Calculated results with some random noise added

formula	space group	case	method	remark	result
diamond cubic Si	Fd-3m	Al on the Si sublattice paired with interstitial Co at nearest-neighbour distance	approximate HSE06	-	binding energy for Al_Si(-1) + Co_i(+1) → Al_Si–Co_i(0) 0.57 eV
zinc-blende AlAs	-	Al vacancy beside Be substituting for Al	approximate HSE06	Be_Al–v_Al can rearrange into a lower defect; v_Al can rearrange into a lower defect	defect-pair binding energy for Be_Al(-1) + v_Al(-2) → Be_Al–v_Al(-3) -0.75 eV
monoclinic Ga2O3	-	Zr_Ga-H_i complex	approximate HSE06	-	binding energy at E_F = mid-gap -0.41 eV
hafnon, HfSiO4	-	first-neighbour pair formed by a single Si vacancy and an empty O lattice site	approximate HSE06	v_O–v_Si can rearrange into a lower defect; v_Si(0) can rearrange into a lower defect; v_Si can rearrange into a lower defect	binding energy (positive if they attract) (between neutral defects) 5.94 eV